# Estimates from a network trained on simulations for possibly hypothetical materials

Calculations on Ag<sub>8</sub>Ge<sub>4</sub>TeSe<sub>4</sub>S<sub>7</sub> (P1) with ML-r2SCAN yield a clamped-ion permittivity ε<sub>∞</sub> computed with the r2SCAN functional of 7.98.
Calculations on Gd(OH)<sub>2</sub>Cl (P2<sub>1</sub>/m) with ML-HSE06 yield a high-frequency dielectric constant of 3.25.